Machine-learning estimates for known or invented materials.

When Co2(TeO3)F2 (Pnma) is calculated with ML-r2SCAN+U and HSE06, the clamped-ion dielectric permittivity ε(∞) is 3.45.

When BaBiMgF7 (P21/c) is calculated with ML-DFT-r2SCAN, the electronic contribution to the dielectric constant from r2SCAN is 2.57.